Machine-learning estimates, not calculations

A complex of phosphorus at a silicon site and the carbon vacancy in 4H-SiC was studied in ML-predicted HSE06, where its binding energy for P_Si(+1) + v_C(-2) → P_Si–v_C(-1) equals 2.44 eV.
Within estimated HSE06, a complex of Cd in place of one Zr atom and a N atom at an interstitial site in HfZrO4 (Pc) (an ordered alloy) is found to have a binding energy (positive if they attract) (Fermi level at the conduction band's bottom) of -0.1 eV.
The nearest-neighbour pair of Mg on the Ga sublattice and a single Ge atom replacing Ga in InGaZnO4 (P2/m) (an ordered alloy) was studied in ML-predicted HSE06, where its binding energy (positive if they attract) (Ge_Ga(+1) + Mg_Ga(-1) → Ge_Ga–Mg_Ga(0)) equals 0.44 eV.
C on O's site next to a vacancy of Al in α-Al2O3 (R-3c) was studied in surrogate HSE06, where its energy released by the reaction C_O(0) + v_Al(-3) → C_O–v_Al(-3) equals 0.4 eV.
Ba at a site normally held by C as a nearest neighbour of Ge on the C sublattice in diamond (C) was studied in estimated HSE06, where its complex binding energy with E_F at mid-gap equals 1.71 eV.
As on Sn's site next to Hf on Sn's site in cassiterite (SnO2) was studied in ML-estimated HSE06, where its reaction energy gain for As_Sn(+1) + Hf_Sn(0) → As_Sn–Hf_Sn(+1) equals 0.17 eV.
Pt replacing a Si atom next to a Co_i interstitial in diamond cubic Si (Fd-3m) was studied in ML-estimated HSE06, where its binding energy (positive if they attract) (Pt_Si(0) + Co_i(+1) → Pt_Si–Co_i(+1)) equals 0.63 eV.
Ca in place of one Zr atom paired with P on the O site in monoclinic ZrO2 (P21/c) was studied in estimated HSE06, where its binding energy (positive if they attract) (Ca_Zr(-2) + P_O(+5) → Ca_Zr–P_O(+3)) equals 2.77 eV.
The Mg_Ce-Na_Ce complex in ceria (CeO2) was studied in ML-HSE06, where its neutral binding energy equals 1.2 eV.
Sn at a site normally held by Si in the first coordination shell of the Nb-on-Si substitution in β-Si3N4 was studied in ML-estimated HSE06, where its energy released by the reaction Nb_Si(-1) + Sn_Si(-2) → Nb_Si–Sn_Si(-3) equals -0.19 eV.
Within estimated HSE06, a nearest-neighbor pair of a Co interstitial and Se substituting for Ge in germanium is found to have a binding energy (attraction positive) for Se_Ge(+2) + Co_i(+1) + 2 e⁻ → Se_Ge–Co_i(+1) of 0 eV.
The Na_i defect paired with a vacant Ga site at nearest-neighbour distance in wurtzite GaN (P63mc) was studied in ML-predicted HSE06, where its charge-neutral pair binding energy equals 3.5 eV.